compound  symmetry  theory  remark  result
2L-LuCuP2S6  -  ML-r2SCAN+rVV10  this method failed a lab check  reversible work of separation per unit interface area 0.250 J/m^2
Sn2Sc3ZrCsO11  Cmcm, #63  ML-r2SCAN, averaged at 300 K, over all directions  -  direction-averaged hole mass 3.10 m_0
tetragonal TaTe4(100)/cubic BaF2(110)  -  ML-r2SCAN+rVV10 with HSE06 band edges  this method failed a lab check  electron Schottky barrier 5.08 eV
Ru2Mo6MnTa18Hf3 (10-2) surface  P2_1/c, #14  an ML model of the study of adsorption in HSE06 (starting from r2SCAN's structures)  -  oxygen adsorption energy calculated with the HSE06 hybrid functional -2.78 eV